Machine-learning estimates, not calculations

Formula & Symmetry & System & Functional & Remark & Result \\
\hline
rutile SnO2 & - & Sn_O-Fe_i pair & ML-estimated HSE06 & - & binding energy associated with Sn_O(+6) + Fe_i(+2) → Sn_O–Fe_i(+8) -2.44 eV \\
diamond cubic Si & - & complex formed by a substitutional Te dopant and the vanadium interstitial & estimated HSE06 hybrid DFT & - & binding energy (positive if they attract) (between neutral defects) 0.98 eV \\
wurtzite AlN & - & one Mg atom in place of a host Al atom next to a single C interstitial & ML-estimated HSE06 & shallow levels aren't counted & E(-1/-2) − E_VBM 4.29 eV \\
zinc-blende GaSb & - & +2 state of vacancy-mediated Ca_Ga (V_Ga partner) & ML-r2SCAN & - & kinetic barrier to long-range diffusion 1.8 eV \\
tetragonal SrTiO3 & I4/mcm & nearest-neighbor pair of a missing O atom and Li substituting for Ti & estimated HSE06 & shallow levels aren't counted & position of the +1/-1 level above the VBM 1.01 eV \\
alpha-Al2O3 & - & Sb_Al substitution paired with a Be interstitial & ML-HSE06 & shallow levels aren't counted & position of the +2/0 level above the VBM 5.38 eV \\
wurtzite ZnO & - & first-neighbour pair formed by one Cl atom in an interstitial position and substitutional In on the Zn site & ML-predicted HSE06 & - & reaction energy gain for In_Zn(+1) + Cl_i(+1) → In_Zn–Cl_i(+2) -0.57 eV \\
4H-SiC & P63mc & one Li atom in an interstitial position with Si substituting for C as its nearest neighbour & ML-HSE06 & - & binding energy (positive if they attract) (Fermi level at the conduction band's bottom) 0.52 eV \\
cubic Sc2O3 & - & Ge_Sc-In_Sc pair & ML-HSE06 & shallow levels aren't counted & energy of the +2/+1 transition above the valence band top 0.15 eV \\
2H-WSe2 & - & As_Se-Cl_Se pair & ML-estimated HSE06 & - & pair binding energy for a Fermi level at the valence band's top 0.31 eV \\
HfZrO4 & Pc & substitutional Sb on the Hf sublattice beside Ba on the Zr site, an ordered alloy & ML-estimated HSE06 & - & binding energy (positive if they attract) (Ba_Zr(-2) + Sb_Hf(+1) → Ba_Zr–Sb_Hf(-1)) 0.61 eV \\
CuAu-type InGaAs2 & - & substitutional Lu on the Ga sublattice beside a C atom occupying an As site, an ordered alloy & ML-estimated HSE06 & - & binding energy (positive if they attract) (C_As(-1) + Lu_Ga(0) → C_As–Lu_Ga(-1)) 0.26 eV \\
monoclinic ZrO$_2$ & - & pair made of Cu substituting for Zr and a vanadium interstitial defect & ML-HSE & shallow levels aren't counted & transition level above valence band (+3/+2) 0.17 eV \\
wurtzite GaN & - & nearest-neighbor pair of a H interstitial and interstitial Ga & estimated HSE06 & shallow levels aren't counted & transition level above valence band (+4/+2) 0.91 eV \\
zinc-blende BN & - & complex of a vacancy on the N sublattice and one Ni atom in place of a host B atom at nearest-neighbour separation & ML-predicted HSE06 & shallow levels aren't counted & transition level for 0/-1 relative to the VBM 3.81 eV \\
zinc-blende GaP & - & O_P substitutional defect next to interstitial K & ML-estimated HSE06 & - & binding energy (positive if they attract) (Fermi level at the conduction band's bottom) 1.04 eV \\
quartz (SiO2) & P3221 & nearest-neighbor pair of a F_i interstitial and the silicon vacancy & ML-estimated HSE06 & - & binding energy of the -3 complex 0.16 eV \\
InGaZnO4 & P2/m & F_i defect directly beside the Ti-on-Ga substitution, an ordered alloy & ML-predicted HSE06 & shallow levels aren't counted & location of ε(+1/0) above the valence band edge 0.53 eV \\
hafnon, HfSiO4 & - & substitutional Be on the Si sublattice beside As at a Si site & surrogate HSE06 & shallow levels aren't counted & -3/-5 ionization level above the VBM 7.16 eV \\
β-Ga2O3 & - & Ba on Ga's site next to Y on Ga's site & surrogate HSE06 & - & binding energy (positive if they attract) (Ba_Ga(-1) + Y_Ga(0) → Ba_Ga–Y_Ga(-1)) 0.14 eV \\
2H-MoS2 & P63/mmc & Al_Mo-Zn_Mo pair & ML-estimated HSE06 & shallow levels aren't counted & transition level below conduction band (-2/-3) 0.58 eV \\
zircon-type ZrSiO4 & - & complex of Se substituting for O and a Mn_i interstitial & ML-predicted HSE06 & shallow levels aren't counted & depth of the +2/+1 level below the CBM 3.35 eV \\
rock-salt MgO & - & P on O's site next to Zr on Mg's site & ML-HSE06 & - & binding energy for P_O(-1) + Zr_Mg(0) → P_O–Zr_Mg(-1) 0.72 eV \\
zinc-blende ZnS & - & extra S atom between lattice sites immediately neighbouring a single Cr interstitial & estimated HSE06 & - & pair binding energy (Cr_i(-1) + S_i(0) → Cr_i–S_i(-1)) 0.99 eV \\